# A fitted model's guesses for materials that may not exist

[ML-r²SCAN] tetragonal NiAu2Cu in P4/mmm: universal anisotropy = 1.8
[ML-r2SCAN shifted to the HSE06 gap] CaAl2C2 in P-3m1: direct absorption edge (α = 10 μm⁻¹) = 3.2 eV